{"compound": "BaNb2O3(AsO4)2", "space_group": "R-3m", "method": "ML-DFT (r2SCAN)", "distance to the next valence band [eV]": 0.002}
{"compound": "RaCdTeSe3", "space_group": "C2/c", "method": "ML-r2SCAN+rVV10", "distance to the next valence band [eV]": 0.150}
{"compound": "CaSn2Te3", "space_group": "P-3m1", "method": "ML-DFT (r2SCAN)", "distance to the next valence band [eV]": 1.154}
{"compound": "Y2Hf3TiS2N6", "space_group": "C2/c", "method": "ML-DFT (r2SCAN)", "distance to the next valence band [eV]": 0.082}
{"compound": "C2H6CsF2Ga", "space_group": "C2/c", "method": "ML-r2SCAN+rVV10", "distance to the next valence band [eV]": 0.005}
{"compound": "KAuF4", "space_group": "Immm", "method": "ML-DFT (r2SCAN)", "distance to the next valence band [eV]": 0.143}
{"compound": "Ag2SbAs2H3O10", "space_group": "Fddd", "method": "ML-DFT (r2SCAN)", "distance to the next valence band [eV]": 0.002}
{"compound": "Na3Y2BiS6", "space_group": "C2/m", "method": "ML-DFT (r2SCAN)", "distance to the next valence band [eV]": 0.401}
{"compound": "Co4NbO8Cl", "space_group": "Pbcn", "method": "ML-DFT (r2SCAN)", "distance to the next valence band [eV]": 0.003}
{"compound": "YBS3", "space_group": "P21/c", "method": "ML-DFT (r2SCAN)", "distance to the next valence band [eV]": 0.023}
{"compound": "Mg3Ti2O7", "space_group": "C2/m", "method": "ML-DFT (r2SCAN)", "distance to the next valence band [eV]": 0.051}
{"compound": "VOF3", "space_group": "Aem2", "method": "ML-r2SCAN+rVV10", "distance to the next valence band [eV]": 0.009}
{"compound": "PbBi2As2O9", "space_group": "Cmcm", "method": "ML-DFT (r2SCAN)", "distance to the next valence band [eV]": 0.003}
{"compound": "TlAgThCl6", "space_group": "P-31c", "method": "ML-r2SCAN+rVV10", "distance to the next valence band [eV]": 0.003}
{"compound": "K3LaSi3O9", "space_group": "Pmn21", "method": "ML-DFT (r2SCAN)", "distance to the next valence band [eV]": 0.001}
{"compound": "CsK2Li3Bi2", "space_group": "R-3m", "method": "ML-r2SCAN+rVV10", "distance to the next valence band [eV]": 0.003}